Surrogate-model predictions for possibly hypothetical materials

formula, space group, theory, result
monoclinic Au3Cr2Te2, C2/m, ML-r²SCAN, Young's modulus (Y) 45.1 GPa
Pt2NbAl, P4/mmm, ML-r²SCAN, interband contribution to ε2 at 0.5 eV 51
tetragonal Ir4Au5, I4/mmm, ML-r²SCAN, interband contribution to ε2 at 1.5 eV 39.2
orthorhombic La5Al2Bi, Cmce, ML-r²SCAN, elastic stiffness C13 31 GPa